According to ML-r²SCAN+rVV10 shifted to the HSE06 gap, CsK2TlCl4 [P2/m] has an ideal solar cell efficiency η (thickness L = 0.5 μm, direct absorption) of 0 %.

According to ML-r²SCAN shifted to the HSE06 gap, Li3RuO5 [Cmcm] has an ideal solar cell efficiency η (thickness L = 0.5 μm, direct absorption) of 25 %.